Surrogate-model predictions for possibly hypothetical materials

1. NaSrO2 [C2/m]: ML-HSE electronic contribution to the dielectric constant 2.82
2. monoclinic La8CoAu2 [C2/m]: ML-r²SCAN bulk elastic modulus 34.9 GPa
3. amorphous GeYON (23 at.% Ge, 16.6 at.% Y, 39.2 at.% O and 21.1 at.% N): ML-r²SCAN (remark: a learned potential made the glass) estimated band gap Eg including band-tail states 3.02 eV
4. monoclinic NaCuMgTe2 [P2/m]: ML-r2SCAN+rVV10 me* 0.246 m₀
5. hexagonal BiP3O9·3H2O [P-6]: ML-HSE electronic contribution to the dielectric constant 2.68
6. Fr2SnAs2 [Ibam]: ML-r2SCAN+rVV10 estimated band gap Eg 1.09 eV
7. amorphous In49Zn39Sn12 oxide: ML-r²SCAN (remark: a learned potential made the glass) low-frequency dielectric constant 15.1
8. orthorhombic SnSO3 [Pnma], v_O^0 defect, O-rich: ML-r2SCAN+U formation enthalpy 3.20 eV
9. rhombohedral ZrSn(BO3)2 [R-3]: ML-HSE estimated band gap Eg 4.53 eV
10. zirconium dihydride (101) (I4/mmm)/zinc telluride (110) (F-43m) interface, coincidence cell 2: ML-r2SCAN+rVV10 with HSE06 band edges (remark: this method failed a lab check) Schottky barrier height for electrons 0.85 eV
11. hexagonal BeCd2HgSe4 [P-6m2], N_Se defect: ML-r2SCAN+rVV10 with HSE06 band edges (remark: further charges may be stable) transition level ε(0/-) measured from the VBM 0.09 eV
12. vanadium(110)/spinel-structured zinc aluminate (001) stack: ML-r2SCAN+rVV10 with HSE06 band edges Schottky barrier height for electrons 1.70 eV
13. orthorhombic La6Al3Ni5Ru9 [Pmc21]: ML-r2SCAN, from the Fermi surface mean free-carrier plasma frequency ωpl 1.84 eV
14. cubic In3GaP4 [P-43m], O_P defect: ML-r2SCAN with HSE06 band edges (remark: further charges may be stable) transition level ε(0/-) measured from the VBM 1.37 eV
15. amorphous Ta51W38Nb11 oxide: ML-r2SCAN+rVV10 (remark: a learned potential made the glass) energy of formation from the elements -2.67 eV per atom
16. amorphous indium zinc niobium oxide (Zn/(In+Zn+Nb) = 0.37, Nb/(In+Zn+Nb) = 0.12): ML-r2SCAN+rVV10 (remark: a learned potential made the glass) gravimetric density 6.27 g/cc
17. tetragonal SrLa4Cu2N4 [P4/ncc]: ML-r²SCAN (remark: without LO-TO splitting) ω_max(Γ) 515 1/cm
18. tetragonal Ni2ZrO4 [P-4m2]: ML-r2SCAN+U heat of formation -2.20 eV per atom
19. BaMoO4 [C2/m], (001) surface: ML-r2SCAN+rVV10 ionization potential (IP) 7.25 eV
20. InAlP2(110) with a Cu2As overlayer: ML-r2SCAN with HSE06 band edges (remark: this method failed a lab check) Schottky barrier height for electrons 1.19 eV
21. CuAu(101)/Mg-terminated cubic perovskite-structured potassium magnesium fluoride (001) stack: ML-r2SCAN+rVV10 with HSE06 band edges Schottky barrier height for electrons 4.99 eV
22. Re3Ta on top of alumina: ML-r²SCAN (remark: a learned potential made the glass; this method failed a lab check) Φm,eff 4.09 eV
23. trigonal Ca2Zn4GaIrAu6 [P3m1]: ML-r²SCAN estimated band gap Eg 0.00 eV
24. amorphous Sb-S-W-In (22 at.% S, 21 at.% W and 14 at.% In, balance Sb): ML-r2SCAN+rVV10 (remark: a learned potential made the glass) energy of formation from the elements -0.07 eV per atom
25. rhombohedral Sr2AsI [R-3m]: ML-r2SCAN+rVV10 me* 0.42 m₀
26. lanthanum zirconate (110) (Fd-3m)/copper gallium diselenide (110) (I-42d) heterostructure, coincidence cell 2: ML-r2SCAN+rVV10 with HSE06 band edges barrier height for holes going from La2Zr2O7 to CuGaSe2 -2.53 eV
27. Al0.5Ga0.5As/ZnS0.25Te0.75 on AlAs0.55Sb0.45(001): ML-HSE06 + spin-orbit coupling (remark: this method failed a lab check) barrier height for electrons going from Al0.5Ga0.5As to ZnS0.25Te0.75 0.22 eV
28. monoclinic BiSbTe3 [P21/m], temperature: 300: ML-r2SCAN+rVV10 average LTC at room temperature excluding isotope scattering, from r2SCAN Boltzmann transport calculations 1.11 W/mK
29. Cu2SiS3 [Fdd2]: ML-r2SCAN and r2SCAN+rVV10 electronic contribution to the dielectric constant 7.71
30. tetragonal HSr2AlO4F [I4/mcm]: ML-r²SCAN (remark: without LO-TO splitting) ω_max(Γ) 3178 1/cm
31. tetragonal Ca8H2As4O [I4/mmm]: ML-r²SCAN me* 0.69 m₀
32. (100) M'-type gadolinium orthotantalate surface: ML-r²SCAN ionization potential (IP) 7.16 eV